These calculated values have been blurred a little, so none is exact.

Approximate r2SCAN+rVV10 with HSE06 band edges | ZnTe(100) on a SrS(100) substrate | valence offset (film less substrate) | 2.05 eV
If you need the valence offset (film less substrate) for CoCr₂O₄(100) on a MgAl₂O₄(100) substrate, approximate r2SCAN+rVV10 with HSE06 band edges gives about 1.67 eV.
We consider MgSe₂(110) on a CuScS₂(112̄0) substrate, for which the approximate r2SCAN+rVV10 with HSE06 band edges valence offset (film less substrate) is about -0.5 eV.
The approximate r2SCAN+rVV10 with HSE06 band edges prediction for the valence offset (film less substrate) of Pnma Ca2Ge(011) on R-3c LaAlO3(11-20) is 4.49 eV.
The approximate r2SCAN+rVV10 with HSE06 band edges functional places the valence offset (film less substrate) for Mg₂NF(001) on a BiS₂(101̄) substrate at 0.64 eV.
Approximate r2SCAN+rVV10 with HSE06 band edges valence offset (film less substrate) for MgGeAs₂(001) on a SrHfO₃(010) substrate: 3.33 eV.
[approximate r2SCAN+rVV10 with HSE06 band edges] The valence offset (film less substrate) for Bi₄Ge₃O₁₂(100) on a TaON(100) substrate is about -0.88 eV.
